# Values estimated by a neural network (not first-principles results)

At the ML-r2SCAN level, Pt₂Ru₆Pd₂Mn₂Sc₁₁Mg₃ (space group P3m1) shows a bulk resistivity times mean free path along the axis where the product is largest of 53 ×10⁻¹⁶ Ω m².
At the ML-r2SCAN level, MoMgSi (space group I4/mmm) shows a bulk resistivity times mean free path along the axis where the product is largest of 36 ×10⁻¹⁶ Ω m².
According to ML-r2SCAN, La₂CuGe₂Al (space group P2₁) has a bulk resistivity times mean free path along the axis where the product is largest of 44 ×10⁻¹⁶ Ω m².
At the ML-r2SCAN level, La6LiMoAu2 (space group R3) shows a bulk resistivity times mean free path along the axis where the product is largest of 37 ×10⁻¹⁶ Ω m².